Task: estimate the ML-DFT-HSE06 result for Li2GaFeTh2O8 [Cmc21].
Answer: predicted band gap 3.99 eV

Q: What does ML-r2SCAN+D3 give for a-S₀.₈₆As₀.₁₄ (remark: a learned potential made the glass)?
A: The predicted gap without tail states is 2.32 eV.

Task: estimate the ML-HSE06 + SOC result for In0.125Al0.6875Ga0.1875N/GaN on AlN(0001) (remark: this method failed a lab check).
Answer: hole barrier from the first layer into the second -0.36 eV

Task: estimate the ML model of a learned potential result for a-Ge₀.₇₈Al₀.₂₂Ox.
Answer: density 3.15 g/cm³